{"formula": "CsPuSe2", "sg": "R-3m", "xc": "ML-r2SCAN+rVV10", "effective mass of electrons [mₑ]": 8.7}
{"formula": "Cd5F22O4Te5", "sg": "Pmmn, No. 59", "xc": "ML-r2SCAN", "effective mass of electrons [mₑ]": 1.91}
{"formula": "Cu3N12Nb3O14W2Y6", "sg": "P-1, No. 2", "xc": "ML-r2SCAN+U", "effective mass of electrons [mₑ]": 2.70}
{"formula": "Bi18H28N2S9", "sg": "C2, No. 5", "xc": "ML-r2SCAN+rVV10", "effective mass of electrons [mₑ]": 0.46}
{"formula": "Au3S6Sc", "sg": "P-1, No. 2", "xc": "ML-r2SCAN", "effective mass of electrons [mₑ]": 0.81}
{"formula": "LiRhSnZr", "sg": "F-43m, No. 216", "xc": "ML-r2SCAN", "effective mass of electrons [mₑ]": 1.58}
{"formula": "Cl4Na2NpO2", "sg": "C2/m, No. 12", "xc": "ML-r2SCAN+rVV10", "effective mass of electrons [mₑ]": 12.8}
{"formula": "C9H13BiO3", "sg": "P2_1, No. 4", "xc": "ML-r2SCAN+rVV10", "effective mass of electrons [mₑ]": 3.5}
{"formula": "C2O6PbRb2", "sg": "R-3m, No. 166", "xc": "ML-r2SCAN", "effective mass of electrons [mₑ]": 0.77}
{"formula": "Al2B2O7Zn", "sg": "R-3c, No. 167", "xc": "ML-r2SCAN", "effective mass of electrons [mₑ]": 0.54}
{"formula": "As4Ga2Mn6S10Te5", "sg": "Fmm2, No. 42", "xc": "ML-r2SCAN+rVV10", "effective mass of electrons [mₑ]": 0.61}
{"formula": "O5PmScSi", "sg": "P2_12_12_1, No. 19", "xc": "ML-r2SCAN", "effective mass of electrons [mₑ]": 4.5}
{"formula": "Cl3F2K2Sb", "sg": "P2_12_12_1, No. 19", "xc": "ML-r2SCAN", "effective mass of electrons [mₑ]": 2.34}
{"formula": "Cl6P2", "sg": "Pnma, No. 62", "xc": "ML-r2SCAN+rVV10", "effective mass of electrons [mₑ]": 2.20}
{"formula": "EuIn2O13Y6", "sg": "R3, No. 146", "xc": "ML-r2SCAN", "effective mass of electrons [mₑ]": 0.50}
{"formula": "Na2NpBr4Cl2", "sg": "C2/m", "xc": "ML-r2SCAN+rVV10", "effective mass of electrons [mₑ]": 18.6}